# Estimates from a network trained on simulations for real and hypothetical materials (not calculations)

ML-HSE06+SOC gives In0.875Ga0.125As/In0.375Al0.625As on InP(001) (remark: this method failed a lab check) a hole barrier from the first layer into the second of 0.4 eV. ML-DD-RSH-CAM gives a Br dopant on a Se site in IrSbSe (space group No. 198) (remark: further charges may be stable) a transition level above valence band (+1/0) of 1.7 eV. ML-r2SCAN meta-GGA gives Ba6Gd2Mo3O18 (space group No. 148) a mean electron effective mass of 1.6 m_e. ML-r2SCAN meta-GGA gives the (221) surface of TiGa (space group Pm-3m) a work function of 4.1 eV.